Estimated by a model fitted to DFT

At the estimated r²SCAN+rVV10 level, SrSnO₃ (001) [Pnma] on a CaSnO₃ (100) [Pnma] substrate shows a work of separation of 3.23 J/m². According to estimated r²SCAN+rVV10, LaNi₂ (100) [Fd3̄m] on an Y₂BiO₂ (101) [I4/mmm] substrate has a work of separation of 2.05 J/m². According to estimated r²SCAN+rVV10, Sb (0001) on TiAl-terminated antiperovskite-structured Ti₃AlC (001) (remark: this method has passed no lab check, and failed one on pairs that react) has a work of separation of 1.27 J/m². According to estimated r²SCAN+rVV10, CuInO₂ (011̄2) [R3̄m] on a Cu₂CdSiS₄ (010) [Pmn2₁] substrate has a work of separation of 0.71 J/m². According to estimated r²SCAN+rVV10, Ru (0001) [P6₃/mmc] on a W₅Si₃ (110) [I4/mcm] substrate has a work of separation of 5.04 J/m². At the estimated r²SCAN+rVV10 level, Cr₂AlC (0001) [P6₃/mmc] on a Ni₃S₂ (101̄1) [R32] substrate shows a work of separation of 3.37 J/m². At the estimated r²SCAN+rVV10 level, CoAl (100) [Pm3̄m] on a RuO₂ (110) [P4₂/mnm] substrate shows a work of separation of 3.71 J/m². At the estimated r²SCAN+rVV10 level, Na (110) [Im3̄m] on a Hf (0001) [P6₃/mmc] substrate shows a work of separation of 1.33 J/m². At the estimated r²SCAN+rVV10 level, ScAl₃ (110) [Pm3̄m] on a NbIr₃ (100) [Pm3̄m] substrate shows a work of separation of 4.98 J/m². At the estimated r²SCAN+rVV10 level, Pt₂Ge (101̄0) [P6̄2m] on an InTaO₄ (111̄) [P2/c] substrate (remark: this method failed a lab check: work of separation) shows a work of separation of 1.4 J/m². According to estimated r²SCAN+rVV10, CaCN₂ (112̄0) [R3̄m] on a MgCN₂ (011̄2) [R3̄m] substrate has a work of separation of 0.64 J/m². According to estimated r²SCAN+rVV10, KMgF₃ (100) [Pm3̄m] on a Sr₂TiO₄ (001) [I4/mmm] substrate has a work of separation of 1.94 J/m². At the estimated r²SCAN+rVV10 level, MoP (101̄0) [P6̄m2] on a Tc (101̄1) [P6₃/mmc] substrate shows a work of separation of 4.45 J/m². At the estimated r²SCAN+rVV10 level, Ir₃Si (101) [I4/mcm] on a K (110) [Im3̄m] substrate shows a work of separation of 1.47 J/m². At the estimated r²SCAN+rVV10 level, SrMg (100) [Pm3̄m] on a MnTe (101̄0) [P6₃/mmc] substrate (remark: this method failed a lab check: work of separation) shows a work of separation of 1.4 J/m². At the estimated r²SCAN+rVV10 level, PdCoO₂ (011̄2) [R3̄m] on a Pt (100) [Fm3̄m] substrate shows a work of separation of 2.46 J/m². At the estimated r²SCAN+rVV10 level, Co₂Si (100) [Pnma] on a DyCl₃ (021) [Cmcm] substrate (remark: this method failed a lab check: work of separation) shows a work of separation of 1.03 J/m². According to estimated r²SCAN+rVV10, Sc₂S₃ (001) [Fddd] on a Sr₂GeSe₄ (010) [Ama2] substrate has a work of separation of 0.7 J/m². According to estimated r²SCAN+rVV10, PtGe₂ (010) [Pnnm] on a LaAsTe (001) [Pnma] substrate (remark: this method failed a lab check: work of separation) has a work of separation of 1.11 J/m². According to estimated r²SCAN+rVV10, TiAl (110) [P4/mmm] on a BaZrO₃ (110) [Pm3̄m] substrate (remark: this method failed a lab check: work of separation) has a work of separation of 1.56 J/m². At the estimated r²SCAN+rVV10 level, Ta₂Ni (110) [I4/mcm] on a BaSnF₆ (112̄0) [R3̄] substrate (remark: this method failed a lab check: work of separation) shows a work of separation of 3 J/m². At the estimated r²SCAN+rVV10 level, P63/mmc MnAs(10-11) on Pm-3m LaZn(110) shows a work of separation of 2.22 J/m². According to estimated r²SCAN+rVV10, Ni₃S₂ (213̄1) [R32] on a MoO₃ (100) [Pnma] substrate (remark: this method failed a lab check: work of separation) has a work of separation of 0.25 J/m². At the estimated r²SCAN+rVV10 level, Pm-3m YMg(110) on Cmcm TaB(111) shows a work of separation of 3.12 J/m².